Within ML-r²SCAN, Pd5Ru5Y2 [Pmmm, #47] is found to have a cohesive energy of the solid of 5.2 eV atom⁻¹.
Within ML-r2SCAN shifted to the HSE06 gap, SrCa2Ge2O7 [I4/mmm, #139] is found to have a refractive index nc at 589 nm of 1.9.